Values estimated by a neural network for possibly hypothetical materials (not calculations)

We ran ML-r2SCAN on amorphous SiO2/HfO2 with an oxide layer of Pa (remark: a learned potential made the glass; this method failed a lab check; the HfO2 is largely crystalline) and found that its threshold voltage shift ΔVth is -0.213 V. We ran ML-r2SCAN on the amorphous SiO2/HfO2 interface with 10.9×10¹⁴ cations per cm² (50% Ba, 50% Yb) added as an oxide layer (remark: a learned potential made the glass; this method failed a lab check; the HfO2 is largely crystalline) and found that its threshold voltage shift ΔVth is -0.917 V.